Predictions of a model fitted to DFT (not calculations).

tetragonal HfO<sub>2</sub>(100)/As<sub>2</sub>Te<sub>3</sub>(001) by ML-r2SCAN+rVV10 → interface dipole -0.56 eV